* tetragonal Ag₅O₄TeV [P4/nmm, #129], (101) face, from the bulk band edges: ML-r2SCAN meta-GGA ionization energy 5.3 eV
* AgCd2InSe4 [I-42m], (110) surface, from the bulk band edges: ML-r2SCAN meta-GGA ionization energy 5.8 eV
* monoclinic Al₂₂Mg₇O₄₀ [C2, #5], (201̄) face, from the bulk band edges: ML-HSE06 hybrid DFT ionization energy 8.0 eV
* tetragonal AuO₇Ra₂ScW [P4/mmm, #123], (111) face, from the bulk band edges: ML-r2SCAN meta-GGA ionization energy 4.1 eV